Estimates, from a fitted model

ML-estimated compression modulus [gigapascals]:
P4/n Cl$_4$HV = 13
Sc$_2$SeTe$_2$ = 44
Ti$_3$N$_{1.9}$O$_{0.1}$ = 230
thulium niobate = 180
cadmium manganese antimonide (CdMnSb$_3$) = 49
zinc copper telluride (ZnCuTe$_2$) = 49
Ca(FeAs3)4 = 120
Im-3m Mn0.76Ti0.24 = 130